Neural-network predictions for real and hypothetical materials (not first-principles results):

At the ML-r²SCAN+rVV10 level, cubic InP (110) deposited on orthorhombic BaZnOS (010) shows a dipole potential step across the interface of 0.64 eV.